ML-r²SCAN predicts that La4Y12Mg10Pt9 [Fdd2, #43] has a Debye temperature of 208 K. ML-r²SCAN predicts that Ba3AlSb3 [Cmce, #64] has a Debye temperature of 180 K. ML-r²SCAN gives PrRu2Si2 [I4/mmm, #139] a Debye temperature of 428 K. ML-r²SCAN predicts that TiAu3Zn4 [P4/mmm] has a Debye temperature of 232 K. ML-r²SCAN predicts that La2PrYTe7 [C2/m, #12] has a Debye temperature of 200 K. ML-r²SCAN gives W3Zn2Sn [Cmmm, #65] a Debye temperature of 311 K. ML-r²SCAN predicts that Au3Co4S8 [Imm2, #44] has a Debye temperature of 282 K. ML-r²SCAN predicts that Pd3Mg2 [C2/c, #15] has a Debye temperature of 318 K.